Estimates, from a fitted model

ML-estimated thermal expansion coefficient [10⁻⁶/K]
HfSiCO = 6.7
Se0.9S0.1O2 = 25
Cs2RbPO4 = 27
KBiIr2O6 = 10
Ag4Pd = 16
Ag5V2O12 = 14
Al1.044Be0.0271Ni0.8769Pt0.048 = 13
C2H4Mn = 22
strontium magnesium tantalate (Sr3MgTa2O9) = 9
AgScC4O4 = 14
Cs2BS = 30
MgAg0.931Cu0.019Sb = 21
hexagonal Sm3BMoO9 [P6_3, No. 173] = 9
Zn0.73Cu1.27 = 19
K2Mn2O3 = 18
RbTiNbO5 = 9
Ge4Lu = 14
Mn3B2(SiS4)3 = 11
Cs4Sc2Ge4O13 = 11
PAu6 = 17
Sc0.81Yb0.19BO3 = 4.0
Fe2Zn0.15Ni0.85O4 = 9
SmF2 = 16
ZnIn2 = 26
orthorhombic KP5 [Pmc2_1, No. 26] = 24
Co10.3In2.7 = 13
Na0.94Ti0.76Ni0.24O2 = 14
Cr2TiAlN2 = 11
As2SeO6 = 11
CaBr = 33
YHo3 = 10
CrO6ScTe = 5.7